Estimates, from a fitted model

For each compound: ML-estimated bandgap [eV]; ML-estimated energy of formation [eV per atom]
Cs5P5S12: 3.11 -0.9
P₂H₆.₆K₄.₄C₃NO₆: 5.58 -1.3
ScInTe₃: 0.72 -0.9
Al₀.₉₈Ga₀.₀₂As₀.₅₅₆Sb₀.₄₄₄: 1.66 -0.42
RbTb₉(Cd₂Se₉)₂: 1.90 -1.7
CoC₂O₀.₁S₁.₉N₂: 3.10 0.12
Na₁.₈Li₀.₂SiO₃: 6.23 -2.7
bromine(I) fluoride: 2.71 -0.58
Eu0.8Y0.2Tm2O4: 2.87 -3.8
K₅P₃Ge: 1.44 -0.53
Mg₁.₀₀₅₈Ni₀.₀₆₄₂Ga₁.₉₄O₄: 4.91 -2.5
Li₃CaMnC₃: 1.20 -0.16
Fe(AsCS)₂: 1.76 0.15
Sc4PS3Cl3: 1.82 -2.1
Hg3GdGaSe6: 1.43 -0.77
LiP2O5: 7.79 -2.4